Estimated by a model fitted to DFT

1. zinc-blende GaAs, complex of the Ni-on-Ga substitution and a single Mg atom replacing Ga at nearest-neighbour separation: estimated HSE06 (remark: shallow levels aren't counted) -1/-2 level, VBM-referenced 0.46 eV
2. HfO2 (Pca21), 1NN complex of a single La atom replacing Hf with the P_O substitutional defect: surrogate HSE06 (remark: shallow levels aren't counted) transition level for +2/0 relative to the VBM 2.59 eV
3. β-Ga2O3, Fe in place of one Ga atom paired with Ti in place of one Ga atom: surrogate HSE06 (remark: shallow levels aren't counted) +1/0 level relative to the VBM 3.28 eV
4. hexagonal GeO2, Fe_Ge-Mg_Ge complex: ML-estimated HSE06 (remark: shallow levels aren't counted) transition level above valence band (-2/-3) 4.99 eV
5. rhombohedral LaAlO3 (R-3c), interstitial O atom adjacent to a single Sn atom replacing La: estimated HSE06 (remark: shallow levels aren't counted) transition level above valence band (+2/+1) 0.65 eV
6. wurtzite ZnO, In on Zn's site next to interstitial Be: ML-HSE06 (remark: shallow levels aren't counted) position of the +3/+1 level above the VBM 2.27 eV
7. monoclinic ZrO2 (P21/c), In on Zr's site next to W on Zr's site: surrogate HSE06 (remark: shallow levels aren't counted) E(0/-1) − E_VBM 3.74 eV
8. zinc-blende InP, Ga on In's site next to Mn on In's site: ML-HSE06 (remark: shallow levels aren't counted) +1/0 thermodynamic level (from VBM) 0.24 eV
9. wurtzite AlN (P63mc), first-neighbour pair formed by a single Be atom replacing Al and the Si-on-N substitution: surrogate HSE06 (remark: shallow levels aren't counted) thermodynamic -1/-2 level above the valence band 3.53 eV
10. α-quartz SiO2, complex of Ge substituting for Si and an interstitial Fe atom at nearest-neighbour separation: ML-HSE06 (remark: shallow levels aren't counted) thermodynamic +1/0 level above the valence band 4.03 eV
11. anatase TiO2 (I41/amd), complex of Y occupying one Ti site and the S-on-O substitution at nearest-neighbour separation: estimated HSE06 (remark: shallow levels aren't counted) thermodynamic charge transition level (+7/+5) from the valence band 1.29 eV
12. fluorite CaF2, H_i defect with a single Ga atom replacing F as its nearest neighbour: ML-HSE06 (remark: shallow levels aren't counted) transition level above valence band (+1/0) 4.79 eV
13. 4H-SiC, Be on the Si site beside As replacing a C atom: surrogate HSE06 (remark: shallow levels aren't counted) location of ε(+1/0) above the valence band edge 0.24 eV
14. rutile SnO2, complex of manganese at a tin site and interstitial carbon: ML-HSE06 (remark: shallow levels aren't counted) ε(+3/+1) referenced to the valence band edge 2.07 eV
15. zinc-blende GaP, Fe replacing a Ga atom next to Zn at a Ga site: ML-estimated HSE06 (remark: shallow levels aren't counted) energy of the 0/-1 transition above the valence band top 0.19 eV
16. zircon, ZrSiO4, Fe_Zr-Fe_i pair: surrogate HSE06 (remark: shallow levels aren't counted) transition level above valence band (+2/+1) 1.83 eV
17. diamond cubic Si (Fd-3m), interstitial silicon beside an extra, interstitial fluorine atom: ML-estimated HSE06 (remark: shallow levels aren't counted) transition level above valence band (+1/-1) 0.96 eV
18. zircon-type HfSiO4, Ga on the Hf sublattice and a single Sr atom replacing Hf side by side: surrogate HSE06 (remark: shallow levels aren't counted) +1/0 level, VBM-referenced 0.25 eV
19. α-Al2O3, Fe on the Al sublattice directly beside the Ti-on-Al substitution: ML-predicted HSE06 (remark: shallow levels aren't counted) ε(-2/-3) − E_V 7.8 eV
20. diamond-cubic Ge, one Pd atom in place of a host Ge atom immediately neighbouring substitutional Mn on the Ge site: ML-predicted HSE06 (remark: shallow levels aren't counted) transition level above valence band (0/-1) 0.3 eV
21. hexagonal GaN, H_i defect immediately neighbouring one W atom in place of a host Ga atom: ML-predicted HSE06 (remark: shallow levels aren't counted) +2/+1 thermodynamic level (from VBM) 1.92 eV
22. Hf0.5Zr0.5O2 in hafnia's polar orthorhombic form, with Hf and Zr in alternate (001) planes, Sr on Hf's site next to Ti on Hf's site: ML-HSE06 (remark: shallow levels aren't counted) thermodynamic charge transition level (0/-2) from the valence band 1.36 eV
23. hexagonal La2O3, Ca_La substitutional defect with Ca substituting for La as its nearest neighbour: estimated HSE06 (remark: shallow levels aren't counted) transition level above valence band (0/-2) 0.97 eV
24. bromellite (BeO), Ga_O-Cl_i pair: ML-HSE06 (remark: shallow levels aren't counted) transition level above valence band (-1/-2) 6.63 eV